Predictions of a model fitted to DFT for known or invented materials (not simulated directly).

## tin (I4_1/amd), dilute Ti dopant
ML-r2SCAN results
heat of solution ΔH_sol from the pure element: 0.6 eV

## Ge1 Pt1 Si1 (F-43m)
ML-r2SCAN results
incompressibility: 144 GPa

## Cmcm SrSn(111) on Cmcm MgTi2O5(110)
ML-r2SCAN+rVV10 results
remark: this method failed a lab check
work of interfacial separation: 0.9 J m-2

## Ga3 Sc7 (Im-3m)
ML-r2SCAN results
predicted bandgap: 0.0 eV

## MgPdCl6 (Fm-3m)
ML-r2SCAN results
electronic contribution to the dielectric constant from r2SCAN: 4.5

## tetragonal tin monoxide (001)/trigonal BaMg2P2(0001)
ML-r2SCAN+rVV10 with HSE06 band edges results
valence band discontinuity ΔEv (positive if higher in the film): 0.1 eV

## Al6 Sc1 Tc1 (211) (P4/mmm)
an ML model of the study of adsorption in HSE06 (starting from r2SCAN+rVV10's structures) results
E_ads(O) from HSE06: -2.0 eV

## tribarium tungstate (10-10) (P6_3/m)
ML-r2SCAN results
surface energy σ: 0.6 J m-2

## I1 O6 Rb1 Te1 (P-1), Zr_O, in the growth that favours it most
ML-r2SCAN with HSE06 band edges results
remark: further charges may be stable
defect formation energy E^f for a mid-gap Fermi level: 5.5 eV

## Bi1 Cd1 (P4/nmm), single Bi ↔ Cd site swap, charge: 0
ML-r2SCAN+rVV10 results
energy cost of swapping two nearby atoms: 1.1 eV

## S7 Sc3 Ti6 (Fmmm)
ML-r2SCAN, quasi-harmonic to first order results
r²SCAN orientation-averaged coefficient of linear thermal expansion at room temperature: 10 ppm/K

## cubic potassium telluride (111) deposited on cerium(IV) molybdate (20-1) (C2/c)
ML-r2SCAN+rVV10 results
remark: this method failed a lab check
work of interfacial separation: 0.6 J m-2

## TbCdIn2Fe2Pt (P4/mmm)
ML-r2SCAN results
modulus of rigidity: 35 GPa

## La2 Mn1 O4 (Pbca)
ML-r2SCAN results
ΔHf: -3.2 eV atom⁻¹

## PbSnO3/BaZr0.5Sn0.5O3 on SrTiO3(001)
an ML model of a dielectric-dependent hybrid with spin–orbit coupling results
remark: this method failed a lab check
conduction band discontinuity ΔEc (positive if higher in the second layer): 2.6 eV

## GaAsP (P content 50%)–In0.4375Al0.3125Ga0.25P heterointerface, (001) orientation, at the in-plane lattice constant of GaAs
ML-HSE06 with spin–orbit coupling results
remark: this method failed a lab check
valence band discontinuity ΔEv (positive if higher in the first layer): 0.5 eV

## strontium stannate (Pm-3m), V_O
ML-HSE06 results
remark: further charges may be stable
(+1/0) thermodynamic transition level above the valence band edge: 2.7 eV

## In6 Pd4 Sr1 (11-20) (P-6m2)
ML-r2SCAN results
work function φ: 4.0 eV

## cubic barium oxide (100)/cubic cadmium sulfide (110)
ML-r2SCAN+rVV10 with HSE06 band edges results
valence band discontinuity ΔEv (positive if higher in the film): 0.1 eV

## As8 Sb6 Si8 Te9 (P312)
ML-r2SCAN results
incompressibility: 22 GPa

## B2 Fe2 Ta1 (310) (C2/m)
ML-PBEsol results
work function φ: 4.8 eV

## ScHS (P-6m2)
ML-r2SCAN results
ΔHf: -1.5 eV atom⁻¹

## Ag2 Eu1 Nd1 (Fm-3m)
ML-r2SCAN results
ħω_p: 3.8 eV

## palladium(II) sulfide (P4_2/m), N_S
ML-r2SCAN with HSE06 band edges results
remark: further charges may be stable
(+1/0) thermodynamic transition level above the valence band edge: 0.4 eV

## Al3 In2 P5 Sb4 Sn2 Zn2 (I-42m)
ML-r2SCAN+rVV10 results
mh: 0.31 m_0

## CsRbZn8Sb2W6O32 (P-1)
ML-r2SCAN results
predicted bandgap: 3.3 eV

## ordered Ge0.9Si0.1 (I-4m2)
ML-HSE06 results
high-frequency dielectric constant: 14

## Cd2 Rb2 S1 Se2 (P6/mmm), V_S×, S-rich
ML-r2SCAN+rVV10 results
E_f: 3.0 eV

## CaPb3 on c-BN(110)
ML-r2SCAN results
interfacial energy γ: 3.0 J m-2

## Al2 As2 Mg1 (P-3m1)
ML-r2SCAN+rVV10 results
predicted bandgap: 0.0 eV

## magnesium zirconate (Pmc2_1), Al_Mg
ML-HSE06 results
remark: further charges may be stable
(+1/0) thermodynamic transition level above the valence band edge: 5.2 eV

## Si0.9Ti0.1O1.24N0.507 glass
ML-r2SCAN results
remark: a learned potential made the glass
predicted Eg including tail states: 2.1 eV